Estimates, from a fitted model

# ML-estimated highest Γ-point phonon frequency [meV]; ML-estimated energy of formation [eV per atom]
CsIn3O5 81.7 -1.86
F6 K2 S1 81.3 -2.25
Ca1 Na2 O8 W2 113 -2.51
NaCa2ClO6 122 -1.81
Ba1 Ge1 H1 Y1 100 -0.77
Cr1.72Fe0.28O3 86.7 -2.27
K1 O2 Y1 58.0 -3.09
Hf2 Mn1 S6 42.6 -1.46
As3 Mn1 Ni1 (Pbcm) 35.8 -0.27
Sr0.05Ba0.95SeF 44.8 -2.91
Fm-3m Na0.94K0.06Br 18.9 -1.88
Br10 In3 Na1 30.4 -1.14
F6 Se1 (Pnma) 104 -1.62
V0.94I0.06FeMoO7 123 -1.98
Co1 O2 Ta1 80.6 -2.01
C2 K2 Ni1 225 0.02
O4 Pr1 Ta1 101 -3.52
Ag1 Ba1 Sn1 18.0 -0.51
Cr2 Pb1 S4 46.9 -0.79
Ag3 Gd1 N3 80.4 -0.04
Eu1 O4 Ta1 98.8 -3.44
Cr1 Sb1 Te3 27.5 -0.25
Fm-3m Co0.71Zn0.29O 59.4 -1.43
NaTa(SiO3)3 145 -3.02
RbHgI3 20.9 -0.88
Eu3 F7 Pd2 S3 58.2 -2.69
Mg2 O4 Te1 96.3 -2.29
RbH5C5 409 -0.04
Y6Al3Co3WO21 100 -3.12
I41md GeTlO4 101 -1.32
F4 Sn1 Sr1 56.7 -3.23
P-3m1 Rb2RuC2 214 0.07